Values estimated by a neural network for possibly hypothetical materials (not simulated directly):

With ML-DFT (r2SCAN), we obtain for NaGeTeN in Pca21 a non-SOC r2SCAN band gap of 2.05 eV.
Calculations on PdBi3Mo6 in P-4 with ML-DFT (r2SCAN) yield a resistivity–mean free path product along the best axis of 17.9 ×10⁻¹⁶ Ω m².